Surrogate-model predictions

formula; space group; case; theory; migration barrier [eV]
HfO2; P21/c; N(O) diffusing via V(O), q = +1, monoclinic; ML-estimated r2SCAN; 2.26
Al2O3; -; Ta_int in the +1 charge state, θ-phase; ML-predicted r2SCAN; 1.05